Surrogate-model predictions for real and hypothetical materials (not calculations).

Formula	Method	Remark	Schottky barrier to the conduction band [eV]
Fm-3m NdN (100) with an I4/mmm NbPd3 (101) overlayer	ML-r2SCAN+rVV10 with HSE06 band edges	this method failed a lab check; 4f levels left out	-0.4
Cmc2_1 Zn2PN3 (100) with a P6_3/mmc PtSn (10-11) overlayer	ML-r2SCAN+rVV10 with HSE06 band edges	this method failed a lab check	2.4
P-3m1 CaMg2N2 (0001) with a Pnma IrGe (101) overlayer	ML-r2SCAN+rVV10 with HSE06 band edges	this method failed a lab check	2.1
Fm-3m Pd(111) on Fm-3m BaSe(100)	ML-r2SCAN+rVV10 with HSE06 band edges	this method failed a lab check	0.9
R-3m LaCuO2 (01-12) with a Pm-3m ThRh3 (100) overlayer	ML-r2SCAN+rVV10 with HSE06 band edges	this method failed a lab check	1.6
P4/mbm Mo3B2(110) on P21/c La2SiO5(10-1)	ML-r2SCAN+rVV10 with HSE06 band edges	this method failed a lab check	2.3
C2/c CaGa4O7 (110) with a P6_3/m Ti3Se4 (10-10) overlayer	ML-r2SCAN+rVV10 with HSE06 band edges	this method failed a lab check	0.4
Fm-3m Pt(111) on Fm-3m BaO(100)	ML-r2SCAN+rVV10 with HSE06 band edges	this method failed a lab check	1.6
Cmc2_1 Bi2SiO5 (100) with a P6_3/mmc NbSe2 (0001) overlayer	ML-r2SCAN+rVV10 with HSE06 band edges	this method failed a lab check	1.7
P-62m TaN(11-20) on Pa-3 FeS2(100)	ML-r2SCAN+rVV10 with HSE06 band edges	this method failed a lab check	0.7
P2/c Lu2WO6 (001) with a P6/mmm ThNi2 (10-11) overlayer	ML-r2SCAN+rVV10 with HSE06 band edges	this method failed a lab check	0.6
C2/m Ca3V2O8 (11-2) with a Fm-3m YP (100) overlayer	ML-r2SCAN+rVV10 with HSE06 band edges	this method failed a lab check	0.8
Ia-3 Lu2O3 (100) with a P6_3/mmc Ti (0001) overlayer	ML-r2SCAN+rVV10 with HSE06 band edges	this method failed a lab check	1.3
Fm-3m CaO (100) with a P6_3/mmc Ti (10-11) overlayer	ML-r2SCAN+rVV10 with HSE06 band edges	this method failed a lab check	0.8
F-43m Li2AgSb (110) with a Cmmm BiTi8O7 (010) overlayer	ML-r2SCAN+rVV10 with HSE06 band edges	this method failed a lab check	0.9
P2_1/c Ba2TiO4 (010) with an I4/m Hf5Te4 (100) overlayer	ML-r2SCAN+rVV10 with HSE06 band edges	this method failed a lab check	2.0
Pnnm FeSe2 (001) with a P4_2/mnm CrO2 (101) overlayer	ML-r2SCAN+rVV10 with HSE06 band edges	this method failed a lab check	1.3
F-43m BP (110) with a Fm-3m Co2MnSi (110) overlayer	ML-r2SCAN+rVV10 with HSE06 band edges	this method failed a lab check	1.2
P4/nmm SnO (001) with a P6_3/mmc Zr (10-10) overlayer, fit 2	ML-r2SCAN+rVV10 with HSE06 band edges	this method failed a lab check	0.0
F-43m SiGe (110) with a Cmcm SrSn (001) overlayer	ML-r2SCAN+rVV10 with HSE06 band edges	this method failed a lab check	0.8
Pnma Ca2SiO4 (010) with a Pm-3m Ti3AlN (100) overlayer	ML-r2SCAN+rVV10 with HSE06 band edges	this method failed a lab check	1.3
P6_3/mmc SrCuAs (11-20) with a Pnma ZrPtGe (100) overlayer, fit 3	ML-r2SCAN+rVV10 with HSE06 band edges	this method failed a lab check	0.4
Fm-3m Na2Te (111) with an Im-3m K (100) overlayer	ML-r2SCAN+rVV10 with HSE06 band edges	this method failed a lab check	0.1
R3m BaTiO3 (11-20) with a Fm-3m ThN (100) overlayer	ML-r2SCAN+rVV10 with HSE06 band edges	this method failed a lab check	0.3
I4/mmm Sr4As2O (001) with a Fm-3m YSe (100) overlayer	ML-r2SCAN+rVV10 with HSE06 band edges	this method failed a lab check	0.0
F-43m ZnS (110) with a Pm-3n Nb3Sn (111) overlayer	ML-r2SCAN+rVV10 with HSE06 band edges	this method failed a lab check	1.3
P6/mmm ThNi2(10-10) on Amm2 BaTiO3(010)	ML-r2SCAN+rVV10 with HSE06 band edges	this method failed a lab check	0.2
Fm-3m VH2(110) on Fm-3m LiH(100)	ML-r2SCAN+rVV10 with HSE06 band edges	this method failed a lab check	1.3
P2/c InNbO4 (110) with a P6/mmm ThNi2 (10-11) overlayer	ML-r2SCAN+rVV10 with HSE06 band edges	this method failed a lab check	0.7
P4_2/mmc PtS (100) with a Fd-3m LaNi2 (111) overlayer	ML-r2SCAN+rVV10 with HSE06 band edges	this method failed a lab check	0.7
P2_12_12_1 BaSiO3 (001) with a Cmcm NiB (010) overlayer	ML-r2SCAN+rVV10 with HSE06 band edges	this method failed a lab check	2.9
Pm-3m KMgH3 (100) with a P-6m2 NbN (10-10) overlayer	ML-r2SCAN+rVV10 with HSE06 band edges	this method failed a lab check	2.4